# Values estimated by a neural network for known or invented materials (not calculations)

Fe3Sn2S2 (space group R-3m), (10-17) surface by ML-r²SCAN → work function 4.58 eV
NiSi (space group Pm-3m), (Ni_Si + Si_Ni) defect complex, charge: 0 by ML-r²SCAN → formation energy of a close antisite pair 0.80 eV
CaGa4(OH)2N4 (space group P-3m1) by ML-HSE06+D3 → estimated Eg 3.45 eV
Mg2NiUO6 (space group Fm-3m), O migration by the vacancy mechanism, charge: -2, path: the easiest by ML-r2SCAN on a learned potential's paths → activation energy for migration 0.70 eV
Ni4PdZn2Al (space group R-3m) by ML-r²SCAN → ħω_p 5.03 eV
P63/mmc MoTe2(0001) on F-43m ZnS(110) by ML-r2SCAN+rVV10 with HSE06 band edges → valence band step from ZnS to MoTe2 1.60 eV
monolayer WSe2 supported on AuAl2(111) by ML-r2SCAN+rVV10 → unrelaxed work of separation W_sep 0.49 J/m²
Bi2OSe2 (space group P4/nmm), neutral V(O) defect, O-rich by ML-r²SCAN → E_f 3.40 eV
CoPt2Cu (space group Pmmm) by ML-r²SCAN → ħω_p 6.50 eV
Ga(010)/rhombohedral trifluoride-type AlF3(01−12) stack by ML-r2SCAN+rVV10 with HSE06 band edges → Ec − EF at the interface 2.35 eV
Cu2MgO4 (space group I41/a) by ML-HSE → electronic part of the relative permittivity (εel) 7.12
cubic BaSnO3(110) deposited on cubic YNiBi(110) by ML-r2SCAN+rVV10 with HSE06 band edges → valence band step from YNiBi to BaSnO3 -3.23 eV
amorphous Si-Al-B-O-N (cation ratio Si:Al:B = 50:45:5, N/(N+O) = 0.12) by ML-r2SCAN+rVV10 (remark: a learned potential made the glass) → E_form -2.76 eV/atom
SiO2 (space group P3221), Ge(Si) defect, in the growth that favours it most by ML-r2SCAN with HSE06 band edges (remark: further charges may be stable) → formation energy ΔEf with the Fermi level at the center of the bandgap 0.48 eV
Ca2AlV8InS12 (space group Pm) by ML-GW (G0W0@HSE06) → estimated Eg 1.31 eV
Ga2SiS5 (space group Imm2), V(S) defect by ML-HSE (remark: further charges may be stable) → (0/-) charge transition level above the VBM 2.08 eV